Calculated results with some random noise added

Task: estimate the approximate HSE06 result for a complex of one H atom in an interstitial position and the Al monovacancy at nearest-neighbour separation in rhombohedral LaAlO3 (remark: the host may rearrange around v_Al–H_i(+1)).
Answer: binding energy (attraction positive) for v_Al(0) + H_i(+1) → v_Al–H_i(+1) 1.52 eV

Q: What does approximate HSE06 give for the first-neighbour pair formed by Y occupying one Zr site and Y occupying one Zr site in monoclinic ZrO2?
A: The binding energy of the -2 complex is -0.24 eV.

Q: What does approximate HSE06 give for Si on Y's site next to interstitial O in cubic Y2O3 in Ia-3 (remark: the host may rearrange around Si_Y–O_i(0))?
A: The neutral complex dissociation energy is 3.08 eV.

Task: estimate the approximate HSE06 result for hafnium substituting for aluminum paired with an aluminum vacancy in wurtzite AlN (remark: v_Al can rearrange into a lower defect).
Answer: binding energy for Hf_Al(+1) + v_Al(0) → Hf_Al–v_Al(+1) 0.32 eV

Q: What does approximate HSE06 give for N on O's site next to Si on Zn's site in zincite (ZnO)?
A: The Fermi-level-dependent binding energy at the conduction band's bottom is 1.52 eV.

Q: What does approximate HSE06 give for the C vacancy in the first coordination shell of substitutional Ga on the Si site in 4H-SiC?
A: The fixed-charge binding energy (q = +1) is 1.84 eV.

Task: estimate the approximate HSE06 result for a nearest-neighbor pair of F on the O site and C replacing an O atom in α-Al2O3 in R-3c.
Answer: fixed-charge binding energy (q = -3) 0.69 eV

Q: What does approximate HSE06 give for C on O's site next to a vacancy of O in HfO2 in Pca21?
A: The binding energy (positive if they attract) (C_O(-2) + v_O(0) → C_O–v_O(-2)) is 0.53 eV.